Values estimated by a neural network for materials that may not exist (not calculations).

Au$_2$Ga/BP(001) Schottky junction | ML-r2SCAN | interface energy: 0.66 J/m²